Q: What does ML-DFT-r2SCAN give for Co2Pt2GeSi (No. 99)?
A: The elastic stiffness constant C13 is 165 GPa.

Task: estimate the ML-r2SCAN shifted to the HSE06 gap result for K3BiAs6Se12 (P-3).
Answer: birefringence Δn at 589 nm 0.61